Estimated by a model fitted to DFT

Calculations on ZrTe₃ (001) with a La₂BiO₂ (103) overlayer with estimated r2SCAN+rVV10 yield a work per unit area to separate the interface into two free surfaces of 0.8 J m⁻². Calculations on P63/mmc Hf(10-11) on Pnma SnSe(100) with estimated r2SCAN+rVV10 (remark: this method failed a lab check: work of separation) yield a work per unit area to separate the interface into two free surfaces of 2.5 J m⁻². With estimated r2SCAN+rVV10, we obtain for Au (111) with a Sr₃SnO (110) overlayer a work per unit area to separate the interface into two free surfaces of 1.4 J m⁻². With estimated r2SCAN+rVV10, we obtain for F-43m InAs(110) on Pm-3m Mg3NF3(100) a work per unit area to separate the interface into two free surfaces of 0.5 J m⁻².